Estimated by a model fitted to DFT

ML-predicted r²SCAN+rVV10 gives a P-6m2 WN (10-10)/Cmcm TaB (010) junction a work of separation of 4.13 J/m^2. ML-predicted r²SCAN+rVV10 gives a Fmmm Cs2P3 (111)/F-43m AlSb (110) junction a work of separation of 0.32 J/m^2. ML-predicted r²SCAN+rVV10 gives P63/mmc Co(10-10) on P-3m1 Ag2F(10-10) a work of separation of 1.87 J/m^2. ML-predicted r²SCAN+rVV10 gives a Fd-3m TiW (100) [bcc (100)]/R-3m CuInO2 (01-12) junction (remark: this method failed a lab check: work of separation) a work of separation of 2.86 J/m^2. ML-predicted r²SCAN+rVV10 predicts that an I4/mmm TaNi2 (112)/P6/mmm ThIr5 (0001) junction has a work of separation of 6.22 J/m^2. ML-predicted r²SCAN+rVV10 gives an Im-3m Na (100)/Pm-3m SrZrO3 (110) junction (remark: this method failed a lab check: work of separation) a work of separation of 0.53 J/m^2. ML-predicted r²SCAN+rVV10 predicts that a Pm-3n W (100)/P4/nmm InBi (001) junction has a work of separation of 2.52 J/m^2. ML-predicted r²SCAN+rVV10 gives a P6_3mc BeO (11-20)/Pnma BaCu2Se2 (101) junction a work of separation of 0.45 J/m^2. ML-predicted r²SCAN+rVV10 predicts that a P4/nmm ZrSiS (001)/P6_3/mmc NbSe2 (0001) junction has a work of separation of 0.33 J/m^2. ML-predicted r²SCAN+rVV10 gives a Pnma HfSi (001)/Pm-3m LaSn3 (110) junction a work of separation of 2.02 J/m^2. ML-predicted r²SCAN+rVV10 predicts that a P6_3/mmc Ti2GaN (0001)/P2_1/c Bi2O3 (010) junction (remark: this method failed a lab check: work of separation) has a work of separation of 2.22 J/m^2. ML-predicted r²SCAN+rVV10 gives a C2/m Ni3Sn4 (001)/Fm-3m Pt (100) junction a work of separation of 4.18 J/m^2.